## Sr2MgGe2O7 in P21/c
ML-r²SCAN results
hole mass: 7.7 m_e

## ordered Zr0.5Ti0.5Sc2O5 in C2/c, monoclinic
ML-r²SCAN results
remark: without LO-TO splitting
highest zone-center phonon frequency: 740 cm⁻¹